Estimated by a model fitted to DFT

Crystal  Functional  Remark  Work of separation W_sep [J/m2]
Ibam Ba2ZnBi2(110) on Fm-3m SrF2(111)  estimated r2SCAN+rVV10  -  0.2
film of Ti₉Se₂(100) on c-BN(110)  estimated r2SCAN+rVV10  this method failed a lab check: work of separation  2.7